The numbers that follow are not calculations or measurements: all are machine-learned estimates of what the specified method would give. Some random noise has been added.

In this work, the segregation energy (minimum dopant energy over interface sites minus its energy within the semiconductor) for Mg occupying one Si site at the interface that Si(110) forms with Mo3Si (remark: an idealized interface) at the surrogate DFT (r2SCAN) level is -3.2 eV.
In the case of the NiAl(110)-on-molybdenum disilicide-type MoSi2(001) interface carrying S impurities at 3.3e14 cm⁻² (remark: not checked against measurements), the interfacial work of separation from surrogate DFT (r2SCAN) is about 0.84 J m⁻².
For interstitial Pd at the interface of Bi on Si(111) (remark: an idealized interface), the dopant segregation energy (positive if the dopant prefers the semiconductor interior to every interface site) expected from surrogate DFT (r2SCAN) is -1.21 eV.
Question: For vanadium on Ge's site next to interstitial Fe in diamond-cubic Ge (Fd-3m), what is the binding energy (positive if they attract) (between neutral defects) in surrogate hybrid DFT (HSE06)? Answer: about 1.50 eV.
We consider Be on Zn's site next to interstitial Sc in ZnTe (F-43m), for which the surrogate hybrid DFT (HSE06) pairing energy (positive = bound) for neutral pair from neutral constituents is 0.61 eV.
The surrogate hybrid DFT (HSE06) functional places the cluster binding energy (isolated neutral vacancy and dopants minus the neutral cluster) for the vacancy-centred AlInV cluster in diamond-cubic Ge (Fd-3m, no. 227) at about 1.66 eV.
In the surrogate hybrid DFT (HSE06) description of an interstitial Ti atom bound to the C2V cluster in diamond cubic Si (Fd-3m, no. 227), the interstitial detachment energy (cost of moving the added interstitial far from the cluster, all species neutral) is 4.61 eV.
Property: relaxed work of separation (impurity left on the energetically preferred surface); system: Sn(100) on ZrO2(210) (polar orthorhombic hafnia type) with N at a coverage of 1/3 ML where the two meet (remark: this method failed a lab check: a work of adhesion's change between two substrates); surrogate r²SCAN+rVV10 value: 1.3 J m⁻².
According to surrogate hybrid DFT (HSE06), the full dissociation energy (cost of separating the cluster into a vacancy and individual dopants, all neutral) for a vacancy decorated with one B and one N on adjacent substitutional sites in diamond cubic Si (Fd-3m) equals 2.7 eV.
The relaxed work of separation (cost per unit area of detaching the film, with the impurity on the more favourable face) for the Pd(111)/wurtzite-type BeO(10-10) interface after the addition of O at a dose of 4.3e14 cm^-2 (remark: this method failed a lab check: a work of adhesion's change between two substrates), according to surrogate r²SCAN+rVV10, is about 1.2 J m⁻².
Within surrogate hybrid DFT (HSE06), the association energy (energy released on pairing, with all species neutral) for a complex of substitutional Be on the W site and an added H atom on top of the layer at nearest-neighbour separation in single-layer WSe2 comes to about 1.9 eV.
